Surrogate-model predictions

[surrogate r2SCAN+rVV10] Pm-3n V3Sn(100) on R-3m PtCoO2(11-20): ideal work of separation = 3.97 J/m^2
[surrogate r2SCAN+rVV10] Mg(0001) [P6_3/mmc] grown on SrZrO3(110) [Pm-3m] (remark: this method failed a lab check: work of separation): ideal work of separation = 1.09 J/m^2
[surrogate r2SCAN+rVV10] CrB4(101) [Pnnm] grown on YGe3(010) [Cmcm]: ideal work of separation = 3.09 J/m^2
[surrogate r2SCAN+rVV10] WP2(021) [Cmc2_1] grown on Ru2Si(100) [Pnma]: ideal work of separation = 4.55 J/m^2
[surrogate r2SCAN+rVV10] TiRu(110) [Pm-3m] grown on VNi3(112) [I4/mmm]: ideal work of separation = 5.16 J/m^2
[surrogate r2SCAN+rVV10] HfRu(100) [Pm-3m] grown on NaRhO2(10-14) [R-3m] (remark: this method failed a lab check: work of separation): ideal work of separation = 4.66 J/m^2
[surrogate r2SCAN+rVV10] Pm-3m VTc(110) on R-3m PtCoO2(01-12): ideal work of separation = 3.72 J/m^2
[surrogate r2SCAN+rVV10] Ti2GaC(0001) [P6_3/mmc] grown on 6H SiC(0001)B (remark: this method failed a lab check: work of separation): ideal work of separation = 6.44 J/m^2